CoSi2 on a ZnO (0001) substrate | ML-r²SCAN with HSE06 band edges (remark: this method failed a lab check) | electron barrier: -0.8 eV
Nb3Sb on an AlSb (110) substrate | ML-r²SCAN with HSE06 band edges (remark: this method failed a lab check) | electron barrier: 0.9 eV
non-crystalline Sb-Ge-Se-Te (31 at.% Ge, 22 at.% Se and 9 at.% Te, balance Sb) | ML-r²SCAN+rVV10 (remark: a learned potential made the glass) | density: 5.5 g/cm³
non-crystalline AlSiON (30 at.% Al, 10 at.% Si, 49.8 at.% O and 10.2 at.% N) | ML-r2SCAN (remark: a learned potential made the glass) | static dielectric constant: 8
Be15Ga4O21 (space group Cm) | ML-r2SCAN | electronic permittivity by r2SCAN: 3.2
Pd2Au3In3 (space group P4/mmm), (001) surface | ML-r²SCAN+rVV10 | work function: 4.7 eV
ordered In0.25Ga0.75P (space group I-42m), (310) surface | ML-r²SCAN+rVV10 | surface energy: 1.1 J/m2
Sr3WO6 (space group R-3), neutral V_O center, O-rich | ML-r2SCAN | formation energy: 6.2 eV
Co (0001) bonded to rutile-structured ZnF2 (110) | ML-r²SCAN+rVV10 with HSE06 band edges | electron barrier: 1.7 eV
non-crystalline silicon sodium zirconium oxide (Na/(Si+Na+Zr) = 0.2, Zr/(Si+Na+Zr) = 0.05) | ML-r²SCAN with HSE06's shift (remark: a learned potential made the glass; this method failed a lab check) | predicted Tauc gap: 6.0 eV
cubic ZrMo2 (110) grown on orthorhombic TaVO5 (100) | ML-r²SCAN+rVV10 (remark: this method failed a lab check) | work of separation: 2.6 J/m²
β-Al0.5In0.5GaO3/β-Ga2O3 on β-In0.25Ga1.75O3(001) | an ML model of a dielectric-dependent hybrid + SOC (remark: this method failed a lab check) | hole barrier from the first layer into the second: 0.1 eV